Approximate values: calculated results with some random noise added.

Modelling the C<sub>O</sub>-In<sub>Ga</sub> associate in beta-Ga<sub>2</sub>O<sub>3</sub> with approximate HSE06, one finds that the binding energy E<sub>b</sub> for E<sub>F</sub> at the CBM (energy released on pairing) is -0.1 eV.
The approximate HSE06 binding energy E<sub>b</sub> for (As<sub>N</sub>-Li<sub>Ga</sub>)[1+] from As<sub>N</sub>[1+] + Li<sub>Ga</sub>[0] (energy released on pairing) for the As<sub>N</sub>-Li<sub>Ga</sub> associate in wurtzite GaN (P6<sub>3</sub>mc) (remark: As_N–Li_Ga can rearrange into a lower defect) is about 3.02 eV.
The approximate HSE06 binding energy E<sub>b</sub> for Fermi level at the host's own trapped hole's level (energy released on pairing) for the La<sub>Zr</sub>-N<sub>O</sub> associate in monoclinic ZrO<sub>2</sub> (P2<sub>1</sub>/c) (remark: the host may rearrange around La_Zr–N_O(+6); La_Zr–N_O(+6) may not be converged; the host may rearrange around La_Zr(+2)) is 0.9 eV.
Approximate HSE06 binding energy E<sub>b</sub> for E<sub>F</sub> at the CBM (energy released on pairing) for Sn on In's site next to a vacancy of O in bixbyite In2O3 (Ia-3): about -0.1 eV.
The approximate HSE06 value of the binding energy E<sub>b</sub> for E<sub>F</sub> at the VBM (energy released on pairing) for the Hf<sub>Al</sub>-V<sub>Al</sub> associate in theta-Al<sub>2</sub>O<sub>3</sub> (C2/m) (remark: v_Al(+2) can rearrange into a lower defect; the host may rearrange around v_Al(+2)) is -0.5 eV.
